Surrogate-model predictions for known or invented materials (not simulated directly):

ML-HSE06 hybrid DFT predicts that langbeinite-type Rb₂Cd₂(SO₄)₃ has an estimated band gap of 5.86 eV.